Estimates for ideal, clean interfaces

crystal  method  remark  work of interfacial separation [J m⁻²]
Pm-3m YMg(110) on I4/m Nb5Se4(110)  surrogate r²SCAN+rVV10  -  1.8
P6/mmm NbAu2(10-11) on Pm-3m NdHg(100)  surrogate r²SCAN+rVV10  -  3
P63/mmc Tc(10-10) on Fd-3m Ge(111)  surrogate r²SCAN+rVV10  this method failed a lab check: work of separation  3
LiGa(100)/CuCrO2(1-102)  surrogate r²SCAN+rVV10  this method failed a lab check: work of separation  1.3